Learned estimates of DFT results for known or invented materials (not first-principles results)

[ML-DFT (r2SCAN)] Na2HAsO4 [P21/c]: high-frequency dielectric constant = 2.45
[ML-DFT (r2SCAN)] B3 Ba3 Gd1 O9 [P2₁]: high-frequency dielectric constant = 3.20
[ML-r2SCAN and r2SCAN+rVV10] ordered CsSe₀.₅S₀.₅ [Imm2]: high-frequency dielectric constant = 3.29
[ML-hybrid DFT (HSE06)] strontium scandium oxide Sr₃Sc₄O₉ [P-1]: high-frequency dielectric constant = 3.74
[ML-hybrid DFT (HSE06)] radium silver tin sulfide RaAg₂SnS₄ [I222]: high-frequency dielectric constant = 5.47
[ML-hybrid DFT (HSE06)] BaLaGaO4 [P212121]: high-frequency dielectric constant = 3.81
[ML-DFT (r2SCAN)] Bi1 O3 Sb1 [P6₁22]: high-frequency dielectric constant = 4.88
[ML-DFT (r2SCAN)] Lu2Mg2O5 [Cmcm]: clamped-ion permittivity ε∞ computed with the r2SCAN functional = 3.56
[ML-hybrid DFT (HSE06)] K1 Lu1 P2 S6 [P-1]: high-frequency dielectric constant = 4.48
[ML-hybrid DFT (HSE06)] As2 Ba2 O8 Sr1 [R-3m]: high-frequency dielectric constant = 3.15
[ML-r2SCAN and r2SCAN+rVV10] cesium lithium titanium sulfide Cs₂Li₂TiS₄ [P4₂/mcm]: high-frequency dielectric constant = 3.87
[ML-DFT (r2SCAN)] strontium lithium hydride (LiSrH₃) [Pm-3m]: high-frequency dielectric constant = 4.07
[ML-DFT (r2SCAN)] potassium cadmium telluride K₂Cd₃Te₄ [Ibam]: clamped-ion permittivity ε∞ computed with the r2SCAN functional = 5.82
[ML-DFT (r2SCAN)] Be2Si2Bi3P [C2]: clamped-ion permittivity ε∞ computed with the r2SCAN functional = 14.6
[ML-r2SCAN and r2SCAN+rVV10] barium strontium magnesium arsenide Ba₂Sr₄Mg₃As₆ [P3m1]: high-frequency dielectric constant = 7.91
[ML-hybrid DFT (HSE06)] Mn3 O12 Se4 [P2₁/c]: high-frequency dielectric constant = 3.75